Estimated by a model fitted to DFT

When the cubic hafnium dodecaboride (111)/hexagonal potassium bismuthide (0001) interface is calculated with surrogate r²SCAN+rVV10 (remark: this method failed a lab check: work of separation), the separation work is 1.07 J/m².
When Pmmn Cu3Ge(001) on Fdd2 Y3Ge5(010) is calculated with surrogate r²SCAN+rVV10, the separation work is 1.93 J/m².
When the hexagonal beryllium(0001)/rhombohedral LaCuO2(01-12) interface is calculated with surrogate r²SCAN+rVV10 (remark: this method failed a lab check: work of separation), the separation work is 1.61 J/m².
When Cmcm Sr3Sn2O7(100) on Cmcm Sr2Ta2O7(010) is calculated with surrogate r²SCAN+rVV10, the separation work is 0.77 J/m².
When the L10 NbIr(100)/monoclinic hexaindium heptasulfide (100) interface is calculated with surrogate r²SCAN+rVV10 (remark: this method failed a lab check: work of separation), the separation work is 2.8 J/m².
When the cubic ruthenium aluminide (100)/tetragonal K2MgH4(001) interface is calculated with surrogate r²SCAN+rVV10 (remark: this method failed a lab check: work of separation), the separation work is 1.34 J/m².
When gold(001) in contact with Al-terminated aluminum diboride (0001) (aluminium diboride type) is calculated with surrogate r²SCAN+rVV10 (remark: this method has passed no lab check, and failed one on pairs that react), the ideal work of separation (W_sep) is 3.1 J/m².
When the hexagonal thulium(0001)/hexagonal scandium diboride (10-11) interface is calculated with surrogate r²SCAN+rVV10, the separation work is 3 J/m².
When I4/mcm Fe2B(001) on Immm K2PtS2(001) is calculated with surrogate r²SCAN+rVV10 (remark: this method failed a lab check: work of separation), the separation work is 0.34 J/m².
When lead(001) in contact with hafnium oxide (−111) (baddeleyite structure) is calculated with surrogate r²SCAN+rVV10 (remark: this method failed a lab check: a work of adhesion's change between two substrates), the ideal work of separation (W_sep) is 0.49 J/m².
When the rock-salt lithium fluoride (100)/orthorhombic PtGeSe(010) interface is calculated with surrogate r²SCAN+rVV10, the separation work is 0.29 J/m².
When the fluorite-type nickel disilicide (110)/trigonal SrZn2P2(0001) interface is calculated with surrogate r²SCAN+rVV10 (remark: this method failed a lab check: work of separation), the separation work is 0.86 J/m².
We ran surrogate r²SCAN+rVV10 on the MAX-phase Ti2AlN(0001)/hexagonal sodium phosphide (10-10) interface (remark: this method failed a lab check: work of separation) and found that its separation work is 1.51 J/m².
We ran surrogate r²SCAN+rVV10 on the tetragonal Cr5B3(101)/cubic LaPt2(100) interface and found that its separation work is 3.75 J/m².
When the bcc molybdenum(110)/cubic silver bromide (111) interface is calculated with surrogate r²SCAN+rVV10 (remark: this method failed a lab check: work of separation), the separation work is 1.65 J/m².
We ran surrogate r²SCAN+rVV10 on P6/mmm TiB2(10-12) on Pnnm RuAs2(101) (remark: this method failed a lab check: work of separation) and found that its separation work is 3.4 J/m².